Formula	Symmetry	Case	Functional	Formation enthalpy [eV]
BLuO3	Pnma	neutral Lu vacancy, Lu-rich	ML-DFT-r2SCAN	14.9
La6Sn23P	Fm-3m	neutral Sn vacancy, Sn-rich	ML-DFT-r2SCAN	0.2
Fe2Sc3B2N3	I4/mmm	neutral Sc vacancy, Sc-rich	ML-DFT-r2SCAN	5.0
BaFeOS	No. 63	V_Fe^× defect, Fe-rich regime	ML-DFT-r2SCAN	0.8
LuFe2BC	Cmcm	neutral Fe vacancy, Fe-rich	ML-DFT-r2SCAN	2.2
Cr8GaBiSe16	C2/m	neutral Se vacancy, Se-rich	ML-DFT-r2SCAN	1.5
In5Nb11O30	No. 160	V_O^× defect, O-rich regime	ML-DFT-r2SCAN	4.3
Rb2Bi4Se7	P21/m	neutral Rb vacancy, Rb-rich	ML-r²SCAN+rVV10	3.5
Ni3TeO6	No. 146	V_O^× defect, O-rich regime	ML-DFT-r2SCAN	3.0
Li6Rh7Al16	No. 225	V_Al^× defect, Al-rich regime	ML-DFT-r2SCAN	2.0
Sb4NiRh3	No. 139	V_Ni^× defect, Ni-rich regime	ML-DFT-r2SCAN	0.2
Ag3Si	No. 59	V_Si^× defect, Si-rich regime	ML-DFT-r2SCAN	0.3
Ni12Al3Sb	No. 123	V_Al^× defect, Al-rich regime	ML-r²SCAN+rVV10	3.5
Ga3Sn6Pd2N	No. 190	V_Ga^× defect, Ga-rich regime	ML-DFT-r2SCAN	0.5
HfSe2	No. 164	V_Se^× defect, Se-rich regime	ML-r²SCAN+rVV10	3.9
Sr4CdTeSe4	No. 119	V_Te^× defect, Te-rich regime	ML-r²SCAN+rVV10	3.2
PdP2O6	No. 15	V_O^× defect, O-rich regime	ML-r²SCAN+U	3.6
Sr2CaInO	P4/mmm	neutral Ca vacancy, Ca-rich	ML-DFT-r2SCAN	2.2
ZnTi3N2	No. 194	V_N^× defect, N-rich regime	ML-DFT-r2SCAN	4.2
SrSb4O10	No. 25	V_Sr^× defect, Sr-rich regime	ML-r²SCAN+U	10.2
Y3SnSb2	No. 8	V_Sb^× defect, Sb-rich regime	ML-DFT-r2SCAN	3.1
CuGaO2	No. 166	V_O^× defect, O-rich regime	ML-DFT-r2SCAN	4.9
V3Fe6Co5Ni9Ge2	No. 70	v_V^× defect, V-rich regime	ML-DFT-r2SCAN	1.7
Sr2LaCu4O8	No. 65	V_O^× defect, O-rich regime	ML-DFT-r2SCAN	1.8